ML-DFT-r2SCAN gives Al2AuPSr (#129) a ΔH_f of -0.79 eV per atom. ML-r2SCAN+rVV10 predicts that Cr10H18O6Zn (#14) has a ΔH_f of -0.66 eV per atom. ML-DFT-r2SCAN predicts that AgIn8Mg5 (#82) has a ΔH_f of -0.05 eV per atom. ML-DFT-r2SCAN predicts that Al3C3Ta4Ti2 (#15) has a ΔH_f of -0.68 eV per atom. ML-DFT-r2SCAN predicts that AsErSe (#121) has a ΔH_f of -1.63 eV per atom. ML-DFT-r2SCAN gives Mg2Rh5InSi2 (P4/mbm) a ΔH_f of -0.73 eV per atom. ML-DFT-HSE06 gives GeLa2Te (#63) a ΔH_f of -1.42 eV per atom. ML-DFT-r2SCAN predicts that As3OReTaZn (#115) has a ΔH_f of -0.58 eV per atom. ML-r2SCAN+rVV10 predicts that C18H10Br2As2 (#14) has a ΔH_f of 0.09 eV per atom. ML-DFT-r2SCAN predicts that Gd5O12Ru2 (#12) has a ΔH_f of -2.94 eV per atom. ML-r2SCAN+rVV10 gives C12H14Cl8N2Bi2 (P-1) a ΔH_f of -0.38 eV per atom. ML-DFT-r2SCAN gives AcAg2Al2Pd9Pt (#123) a ΔH_f of -0.55 eV per atom.